All results below come from a machine-learned surrogate that estimates what the named method would give; none is a calculation or measurement. Some random noise has been added.

Going by surrogate HSE06, the binding energy (neutral pair relative to its separate neutral parts, positive if bound) for SiGe (F-43m) containing interstitial Zn and S on the Ge sublattice as nearest neighbours should be about 2.10 eV.
With exchange and correlation described by surrogate r2SCAN+rVV10, the relaxed separation work for Rh(111) on lithiophosphate-type Li3PO4(110) with Zr at 0.83 monolayer coverage where the two meet (remark: this method failed a lab check: a work of adhesion's change between two substrates) is 0.7 J/m2.
The short answer is that the surrogate r2SCAN+rVV10 work of separation (relaxed, with the impurity staying on whichever surface gives the lower energy) for a film of W(110) on Hf-ended SrHfO3(101) (orthorhombic perovskite structure) with a sheet density of 3.0e14 S atoms per cm² at the interface (remark: this method failed a lab check: a work of adhesion's change between two substrates) is about 0.88 J/m2.
System: interstitial Zr at the interface that Si(110) forms with RhO2 (remark: an idealized interface); functional: surrogate r2SCAN; segregation energy (best interface site versus semiconductor bulk, negative values favour pile-up): -3.0 eV.
The surrogate r2SCAN data give the interfacial segregation energy for a single vanadium interstitial at an interface site in the ScGe (CrB type)/Si(001) stack (remark: an idealized interface) as about -2.2 eV.
The predicted total vacancy-dopant binding energy for the C2MgV cluster in Ge (remark: all defects neutral), using surrogate HSE06, is 2.7 eV.
The short answer is that the surrogate r2SCAN work of adhesion (energy per area to part the interface into relaxed surfaces, leaving the impurity where the energy is lower) for the Rh(111)-on-IrO2(101) (rutile structure) interface carrying a sheet density of 8.2e14 H atoms per cm² (remark: not checked against measurements) is 1.59 J/m2.
Result for an overlayer of Sb(0001) on ruthenium diboride-type RuB2(110) with F at 0.62 monolayer coverage at the buried interface (remark: this method has passed no lab check, and failed one on pairs that react), surrogate r2SCAN+rVV10 level, relaxed interfacial work of separation: 0.6 J/m2.
The entry for H at an interstitial site located at the Si(111)/WC (WC type) boundary (remark: an idealized interface) records the surrogate r2SCAN interface segregation energy (referenced to the dopant inside the semiconductor, negative if the best interface site attracts it) as about -1.11 eV.
Density functional theory with surrogate HSE06 puts the binding energy (energy released when two neutral defects form a neutral pair) for an extra Au atom between lattice sites and a single Cl interstitial side by side in Ge at about 1.09 eV.
Estimated minimum segregation energy (interface minus semiconductor interior, at the most favourable site) for one Ru atom in an interstitial position sitting between the Ir film and the Si(001) surface (remark: an idealized interface) (surrogate r2SCAN): -2.38 eV.
The interfacial work of separation (both surfaces relaxed, impurity retained by the one that binds it more strongly) obtained with surrogate r2SCAN for the Ir(001)/zabuyelite-type Li2CO3(001) interface after the addition of a sheet density of 2.9e14 Mn atoms per cm² (remark: not checked against measurements) is 0.53 J/m2.
This section concerns substitutional C on the Si site placed at the CuS2 (relaxed from COD 9000742)-on-Si(001) interface (remark: an idealized interface), whose best-site segregation energy (interface minus semiconductor interior) in surrogate r2SCAN is -0.5 eV.
The pairing energy (isolated neutral defects minus neutral pair, positive if bound) for Pd at an interstitial site and the Sr_Zn substitutional defect in adjacent positions in the ZnTe (F-43m) lattice, according to surrogate HSE06, is 1.1 eV.
For reference, the surrogate r2SCAN dopant segregation energy (positive if the dopant prefers the semiconductor interior to every interface site) for a single Sn atom replacing Si at the interface of Si(001) with an overlayer of amorphous Hf2La2O7 (remark: an idealized interface; a learned potential made the glass) is about -0.1 eV.
